# A fitted model's guesses for real and hypothetical materials

a Cu(100) contact to single-layer SnS was studied in ML-r2SCAN+rVV10, where its unrelaxed work of separation W_sep equals 1.1 J m-2. NiSi(111) (Pnma) grown on ZnGeN₂(010) (Pna2₁) was studied in ML-r2SCAN+rVV10 (remark: this method failed a lab check), where its work of interfacial separation equals 2.6 J m-2. amorphous Si–Y–Ti–O–N (19.3 at.% Si, 13.8 at.% Y, 4.1 at.% Ti, 53.4 at.% O and 9.4 at.% N) was studied in ML-HSE06 hybrid DFT (remark: a learned potential made the glass), where its estimated band gap including tail states equals 3.8 eV. cubic CaMgAgY intermetallic (F4̄3m) was studied in ML-r2SCAN meta-GGA, where its bulk modulus equals 44 GPa.